Cd₂SnSe₄ (I4̄), selenium-on-cadmium antisite defect | ML-HSE06 (remark: further charges may be stable) | acceptor level (0/-) above Ev 1.46 eV
YAP (YAlO₃), silicon replacing yttrium | ML-r2SCAN with HSE06 band edges (remark: further charges may be stable) | acceptor level (0/-) above Ev 5.59 eV
Hf₂N₂Se (P6₃/mmc), arsenic replacing selenium | ML-r2SCAN with HSE06 band edges (remark: further charges may be stable) | acceptor level (0/-) above Ev 0.38 eV
AlAs (F4̄3m), magnesium replacing aluminum | ML-HSE06 (remark: further charges may be stable) | acceptor level (0/-) above Ev 0.12 eV
BiVO₄ (I4₁/amd), vanadium vacancy | ML-r2SCAN with HSE06 band edges (remark: further charges may be stable) | acceptor level (0/-) above Ev 1.73 eV
Ca3AlN3 (Cmcm), interstitial N | ML-r2SCAN with HSE06 band edges (remark: further charges may be stable) | acceptor level (0/-) above Ev 1.28 eV
InVO₄ (P2₁/c), silicon replacing vanadium | ML-HSE06 (remark: further charges may be stable) | acceptor level (0/-) above Ev 1.16 eV
ScSiTe₃ (P3̄1m), nitrogen replacing tellurium | ML-HSE06 (remark: further charges may be stable) | acceptor level (0/-) above Ev 0.04 eV
MnC₂O₄ (P2₁/c), carbon vacancy | ML-HSE06 (remark: further charges may be stable) | acceptor level (0/-) above Ev 2.03 eV
NbCr₃Si₂Ag₂SeS₈ (P3), tungsten replacing niobium | ML-HSE06 (remark: further charges may be stable) | acceptor level (0/-) above Ev 1.17 eV
Ca₂Ge₃O₈ (C2/m), antimony replacing germanium | ML-HSE06 (remark: further charges may be stable) | acceptor level (0/-) above Ev 4.36 eV
Sr4SbAsO (I4mm), As on O's site | ML-r2SCAN+rVV10 with HSE06 band edges (remark: further charges may be stable) | acceptor level (0/-) above Ev 1.39 eV